Estimated by a model fitted to DFT

ML-predicted r2SCAN run on CdTe (F-43m), migration of interstitial Ru, zinc-blende, charge +2 finished: energy barrier for diffusion (excluding formation) = 0.88 eV
ML-predicted HSE06 run on zinc-blende GaP (F-43m), complex of hafnium on the gallium site and an extra, interstitial chlorine atom finished: binding energy of the complex formed via Hf_Ga(+1) + Cl_i(0) → Hf_Ga–Cl_i(+1) = 0.37 eV
surrogate r2SCAN run on hafnon, HfSiO4, S substituting O and migrating via a O vacancy carrying total charge -2 finished: diffusion barrier = 4.44 eV
surrogate HSE06 run on h-BN (P63/mmc), Sn_B-Zr_B complex finished: binding energy for E_F pinned at the valence band's top = -0.58 eV
ML-predicted HSE06 run on cubic GaAs, one Li atom in an interstitial position with As on the Ga sublattice as its nearest neighbour finished: binding energy at E_F = the conduction band's bottom = 0.37 eV
surrogate HSE06 run on monoclinic HfO2 (P21/c), complex of a Cu atom at an interstitial site and a Cu_i interstitial (remark: shallow levels aren't counted) finished: ε(0/-2) − E_V = 5.13 eV
surrogate HSE06 run on HfZrO4 (Pc), single H interstitial directly beside Se substituting for O, an ordered alloy (remark: shallow levels aren't counted) finished: location of ε(+3/+1) above the valence band edge = 1.68 eV
surrogate HSE06 run on anatase (TiO2), nearest-neighbor pair of Cl on the O site and substitutional Be on the Ti sublattice (remark: shallow levels aren't counted) finished: thermodynamic +5/+3 level above the valence band = 1.1 eV
surrogate HSE06 run on wurtzite GaN (P63mc), one H atom in an interstitial position and Be occupying one Ga site on neighbouring sites finished: binding energy with pair and constituents neutral = 4.43 eV
ML-predicted r2SCAN run on InP (F-43m), migration of interstitial Ru, zinc-blende, charge +2 finished: migration barrier = 1.24 eV
ML-HSE06 run on θ-Al2O3 (C2/m), Sn on Al's site next to a vacancy of Al finished: binding energy (Fermi level at mid-gap) = 1.64 eV
ML-HSE06 run on β-Ga2O3, substitutional Te on the O site directly beside Te occupying one O site (remark: shallow levels aren't counted) finished: transition level above valence band (+6/+4) = 0.54 eV
ML-HSE06 run on wurtzite AlN, Mn(i) with charge +1 finished: migration enthalpy = 2.19 eV
ML-estimated r2SCAN run on SnO2, Ti(i) [+2], rutile finished: activation energy for migration = 1.08 eV
ML-estimated HSE06 run on baddeleyite (ZrO2), Si on the O sublattice directly beside substitutional Fe on the Zr site finished: binding energy (positive if they attract) (Fe_Zr(-1) + Si_O(-2) → Fe_Zr–Si_O(-3)) = 0.6 eV
estimated HSE06 run on β-Si3N4, C_N substitution paired with a Mn atom occupying a Si site (remark: shallow levels aren't counted) finished: transition level above valence band (+1/0) = 0.57 eV
ML-HSE06 run on ZrSiO4 (I41/amd), nearest-neighbor pair of zinc substituting for zirconium and a Cd_Zr substitution finished: fixed-charge binding energy (q = 0) = 0.65 eV
ML-predicted HSE06 run on silicon, one Pt atom in place of a host Si atom as a nearest neighbour of the Cl interstitial finished: stabilization energy of the pair in Pt_Si(-1) + Cl_i(0) → Pt_Si–Cl_i(-1) = 1.37 eV
estimated HSE06 run on bulk 2H-WS2, complex of Cl at an interstitial site and Fe at a site normally held by W at nearest-neighbour separation finished: Fermi-level-dependent binding energy at mid-gap = 1.26 eV
ML-estimated HSE06 run on CuAu-I ordered InGaAs2, Mn occupying one Ga site immediately neighbouring C at an interstitial site, an ordered alloy finished: binding energy (positive if they attract) (Mn_Ga(-1) + C_i(+2) → Mn_Ga–C_i(+1)) = 1.07 eV
ML-predicted HSE06 run on MgO (Fm-3m), Be on Mg's site next to interstitial Li finished: complex binding energy, Be_Mg(0) + Li_i(+1) → Be_Mg–Li_i(+1) = 0.53 eV
ML-estimated HSE06 run on rhombohedral LaAlO3 (R-3c), single In atom replacing Al immediately neighbouring Zn on the Al sublattice finished: charge-neutral pair binding energy = 0.07 eV
surrogate HSE06 run on SiGe (F-43m), migration of interstitial Ta, ordered zinc-blende, charge -1 finished: kinetic barrier to long-range diffusion = 2.06 eV
ML-HSE06 run on α-quartz SiO2, Zn_Si substitution beside P replacing an O atom finished: defect-pair binding energy for P_O(0) + Zn_Si(-2) → P_O–Zn_Si(-2) = 0.85 eV
surrogate r2SCAN run on wurtzite ZnO, -1 state of Y_Zn bound to a nearest-neighbour Zn vacancy finished: hopping barrier for long-range diffusion = 1.28 eV
surrogate HSE06 run on 3C-SiC, calcium on the carbon site paired with a phosphorus atom occupying a silicon site finished: fixed-charge binding energy for Ca_C(-2) + P_Si(+1) → Ca_C–P_Si(-1) = 2.03 eV
estimated HSE06 run on diamond-cubic Ge (Fd-3m), nearest-neighbor pair of substitutional Y on the Ge sublattice and Re on the Ge site finished: fixed-charge binding energy for Re_Ge(+2) + Y_Ge(-1) → Re_Ge–Y_Ge(+1) = 0.98 eV
estimated HSE06 run on zinc-blende AlAs, Re_Al-V_Al complex finished: binding energy (positive if they attract) (Re_Al(0) + v_Al(-2) → Re_Al–v_Al(-2)) = 0.89 eV
ML-HSE06 run on molybdenite (MoS2) (P63/mmc), Ge_Mo-Ta_Mo complex finished: binding energy (positive if they attract) (between neutral defects) = -0.03 eV
ML-predicted DFT-HSE06 run on tetragonal SrTiO3 (I4/mcm), C on O's site next to interstitial vanadium (V, which isn't a vacancy) finished: binding energy ((C_O-vanadium_i)[7+] formed from C_O[4+] + vanadium_i[3+], positive if bound) = -0.23 eV
estimated HSE06 run on orthorhombic Si2N2O, Li_i interstitial beside beryllium in place of one silicon atom finished: binding energy (positive if they attract) (Be_Si(0) + Li_i(+1) → Be_Si–Li_i(+1)) = 0.78 eV
ML-estimated HSE06 run on α-quartz GeO2 (P3121), single P atom replacing O paired with In on the Ge sublattice at nearest-neighbour distance finished: stabilization energy of the pair in In_Ge(-1) + P_O(+1) → In_Ge–P_O(0) = 1.35 eV